Estimated by a model fitted to DFT

With surrogate HSE06, we obtain for the In_Zr-K_Zr associate in monoclinic ZrO2 [#14] a complex binding energy (neutral defects, isolated defects minus complex) of 1.42 eV.

With ML-HSE06, we obtain for the Hf_O-La_Hf associate in monoclinic HfO2 a complex binding energy ((Hf_O-La_Hf)^3- from Hf_O^2- + La_Hf^-, isolated defects minus complex) of 0.15 eV.

Calculations on the Zn_Ti-N_i associate in anatase TiO2 with estimated HSE06 yield a complex binding energy (neutral defects, isolated defects minus complex) of 3.24 eV.

With surrogate HSE06, we obtain for the F_O-Na_Be associate in alpha-BeO a complex binding energy ((F_O-Na_Be)^+ from F_O^+ + Na_Be^0, isolated defects minus complex) of 0.99 eV.

Calculations on the B_Ga-Ga_Sb associate in zinc blende GaSb with ML-predicted HSE06 yield a complex binding energy (Fermi level at the valence band maximum, isolated defects minus complex) of 0.16 eV.

Calculations on the Fe_i-Ni_i associate in 3C-SiC [#216] with ML-HSE06 yield a complex binding energy ((Fe_i-Ni_i)^+ from Fe_i^+ + Ni_i^0, isolated defects minus complex) of 0.52 eV.

With ML-HSE06, we obtain for the In_Ga-Y_Ga associate in β-Ga2O3 a complex binding energy ((In_Ga-Y_Ga)^0 from In_Ga^0 + Y_Ga^0, isolated defects minus complex) of -0.02 eV.

Calculations on the Mo_La-Y_La associate in hexagonal La2O3 [#164] with surrogate HSE06 yield a complex binding energy ((Mo_La-Y_La)^2- from Mo_La^2- + Y_La^0, isolated defects minus complex) of 0.12 eV.

With estimated HSE06, we obtain for the In_Si-Sn_Si associate in hafnon (HfSiO4) a complex binding energy (Fermi level in the middle of the gap, isolated defects minus complex) of -0.09 eV.

Calculations on the B_W-Hf_W associate in 2H-WS2 [#194] with ML-HSE06 yield a complex binding energy (neutral defects, isolated defects minus complex) of 0.57 eV.

Calculations on the Ti_Ge-H_i associate in diamond-cubic Ge with surrogate HSE06 yield a complex binding energy (Fermi level at the conduction band minimum, isolated defects minus complex) of 0.51 eV.

With estimated HSE06, we obtain for Te on N's site next to a vacancy of Al in wurtzite AlN [P63mc] a complex binding energy (neutral defects, isolated defects minus complex) of 8.11 eV.